Estimated by a model fitted to DFT

At the surrogate HSE06 level, Hf on Al's site next to Mn on Al's site in wurtzite AlN (remark: shallow levels aren't counted) shows a transition level below conduction band (0/-1) of 0.46 eV.